Estimates, from a fitted model

For each compound: ML-estimated band gap [electron-volts]; ML-estimated polycrystalline shear modulus [GPa]
NS₁₄: 2.68 6.1
Dy2TiZnBr6: 1.22 12.3
Si₀.₄₇Ge₀.₅₃ (Fd-3m, no. 227): 1.02 61
AgBiGeSe₃: 0.90 15.1
Cu0.8Ni0.2O: 1.49 47.7
Zn₃FeSe₄Cl: 1.78 19.7
Ru₀.₉Fe₀.₁As₂: 0.66 107
Mn₀.₉Fe₀.₁SeO₃ (Pnma, no. 62): 3.32 26.5
K0.01NdCs0.99S2: 3.61 24.9
praseodymium orthotantalate: 4.40 71
YbSb1.94Fe0.06S4: 1.04 18.3
BaErTe3Ag: 1.44 20.5
K₂SrTa₆Cl₁₈: 1.50 12.4
SrCu₃PRuO₇: 1.60 34.3
BaMgSbO: 0.94 30.5
Sr₃Cu₂(BrO₂)₂ (I4/mmm, no. 139): 1.46 37.2